# Output of a DFT surrogate for real and hypothetical materials (not calculations)

- Ru host with Ir solute at T = 600 K: ML-r2SCAN free energy of solute segregation to grain boundaries -0.16 eV
- Rh host with Pt solute at T = 800 K: ML-r2SCAN free energy of solute segregation to grain boundaries -0.22 eV
- Co host with Zr solute at T = 900 K: ML-r2SCAN free energy of solute segregation to grain boundaries -0.97 eV
- Co host with F solute at T = 600 K: ML-r2SCAN free energy of solute segregation to grain boundaries -1.29 eV
- Al host with O solute at T = 450 K: ML-r2SCAN free energy of solute segregation to grain boundaries -0.35 eV
- Ti host with Ba solute at T = 550 K: ML-r2SCAN free energy of solute segregation to grain boundaries -0.62 eV
- Co host with O solute at T = 800 K: ML-r2SCAN free energy of solute segregation to grain boundaries -1.00 eV
- Rh host with Sb solute at T = 600 K: ML-r2SCAN free energy of solute segregation to grain boundaries -0.67 eV
- K-doped hcp-Co at 550 K: ML-r2SCAN free energy of solute segregation to grain boundaries -1.75 eV
- Ag host with Sn solute at T = 750 K: ML-r2SCAN free energy of solute segregation to grain boundaries -0.13 eV
- Ru host with Ta solute at T = 500 K: ML-r2SCAN free energy of solute segregation to grain boundaries -0.26 eV
- Rh host with Sb solute at T = 650 K: ML-r2SCAN free energy of solute segregation to grain boundaries -0.66 eV
- Li in Ag at 800 K: ML-r2SCAN free energy of solute segregation to grain boundaries -0.09 eV
- Ni host with C solute at T = 800 K: ML-r2SCAN free energy of solute segregation to grain boundaries -0.80 eV
- Ni host with Rh solute at T = 900 K: ML-r2SCAN free energy of solute segregation to grain boundaries -0.24 eV
- Hf in Ta at 550 K: ML-r2SCAN free energy of solute segregation to grain boundaries -0.45 eV
- Rh host with Ga solute at T = 850 K: ML-r2SCAN free energy of solute segregation to grain boundaries -0.32 eV
- Ag host with Bi solute at T = 700 K: ML-r2SCAN free energy of solute segregation to grain boundaries -0.32 eV
- Au in Ti at 900 K: ML-r2SCAN free energy of solute segregation to grain boundaries -0.33 eV
- H in Ir at 700 K: ML-r2SCAN free energy of solute segregation to grain boundaries -0.55 eV
- Ba in Ir at 400 K: ML-r2SCAN free energy of solute segregation to grain boundaries -2.67 eV
- Zr in Al at 800 K: ML-r2SCAN free energy of solute segregation to grain boundaries -0.43 eV
- Al host with Na solute at T = 900 K: ML-r2SCAN free energy of solute segregation to grain boundaries -0.76 eV